Estimates, from a fitted model

Columns: ML-estimated direct gap [electron volts]; ML-estimated enthalpy of formation ΔH_f [eV/at.]; ML-estimated volume per atom [Å³]; ML-estimated total thermal conductivity [W/m·K]
Sn₂SeS [Pnma, orthorhombic] | 1.12 -0.49 25.4 1.23
Cu₀.₁Sr₀.₉TiO₃ | 3.11 -3.38 11.77 5.1
ZnPd₂SiS₄ | 2.34 -0.69 18.62 2.44
Ca2Ga2O5 | 4.83 -2.76 12.39 4.39
In₀.₁Sc₁.₉O₃ | 5.96 -3.85 11.91 9.3